Cu3Al2Zn2 (space group C2/m)
functional: ML-r2SCAN
R_min at the reflectivity dip: 58.1 %

Tl4TeSe5 (space group #107)
functional: ML-r2SCAN+rVV10
R_min at the reflectivity dip: 37.3 %

RhRuO4 (space group #109)
functional: ML-r2SCAN
R_min at the reflectivity dip: 24.1 %

Y4AsSnS2 (space group P2/m)
functional: ML-r2SCAN
R_min at the reflectivity dip: 31.1 %

Sc4SnS3 (space group #166)
functional: ML-r2SCAN+rVV10
R_min at the reflectivity dip: 36.6 %

Ca3Pd4As4 (space group Pmmm)
functional: ML-r2SCAN
R_min at the reflectivity dip: 35.0 %

YNiZn4 (space group #187)
functional: ML-r2SCAN
R_min at the reflectivity dip: 44.4 %

Pd2MgV4Zn3 (space group P-4m2)
functional: ML-r2SCAN
R_min at the reflectivity dip: 53.7 %

NdHf2Ag (space group #225)
functional: ML-r2SCAN
R_min at the reflectivity dip: 48.9 %

HfMgZr5B4N4 (space group #129)
functional: ML-r2SCAN
R_min at the reflectivity dip: 38.7 %

Ta4CoAs (space group #124)
functional: ML-r2SCAN
R_min at the reflectivity dip: 50.9 %

Y4ZrRu5 (space group #123)
functional: ML-r2SCAN
R_min at the reflectivity dip: 39.1 %

Sc2BiSb (space group #166)
functional: ML-r2SCAN+rVV10
R_min at the reflectivity dip: 42.3 %

Y2Rh4GaSn3 (space group #115)
functional: ML-r2SCAN
R_min at the reflectivity dip: 45.4 %

TiPtAl5 (space group #123)
functional: ML-r2SCAN
R_min at the reflectivity dip: 45.0 %

Ir2Fe2Zn (space group #166)
functional: ML-r2SCAN
R_min at the reflectivity dip: 53.7 %